# Values estimated by a neural network for real and hypothetical materials

According to ML-RPBE, the (010) InCu3Ga2 surface (Cmmm, no. 65) has a RPBE-calculated adsorption energy E_ads for OH of 0.20 eV.
At the ML-HSE06 level, FeU2O6 (Immm, no. 71) shows an estimated band-gap energy of 1.69 eV.
At the ML-HSE06 level, Hf2Os4InSb (P4/mmm, no. 123) shows an estimated band-gap energy of 0.55 eV.
At the ML-r²SCAN level, Sr3Y2P4 (Cmcm, no. 63) shows an electronic part of the relative permittivity (εel) of 8.4.
At the ML-r²SCAN+rVV10 with HSE06 band edges level, the Fe (110)/matlockite-type LaOBr (001) interface shows an electron injection barrier of 1.29 eV.
At the ML-r²SCAN+rVV10 level, Ag3PS4 (110) on an Ag2BaGeS4 (001) substrate (remark: this method failed a lab check) shows an ideal work of separation (W_sep) of 0.52 J m-2.
At the ML-r²SCAN level, amorphous Co0.4Fe0.26P0.22Nb0.12 (remark: a learned potential made the glass; the modulus is about 15% above a fully relaxed glass's) shows a modulus of elasticity in tension of 164 GPa.
According to ML-HSE06 with spin–orbit coupling, the junction between In0.6875Ga0.3125As0.4375Sb0.5625 and GaAs1−xSbx (x = 0.625) on InP(001) (remark: this method failed a lab check) has a valence-band offset (In0.6875Ga0.3125As0.4375Sb0.5625 minus GaAs0.375Sb0.625) of 0.18 eV.